Compound  Theory  Remark  Material density [g cm⁻³]
a-Al0.7Si0.3O1.414N0.157  ML-r²SCAN+rVV10  a learned potential made the glass  2.94
amorphous 26.6B2O3–50.6SiO2–22.8HfO2 (mol%)  ML-r²SCAN+rVV10  a learned potential made the glass  3.29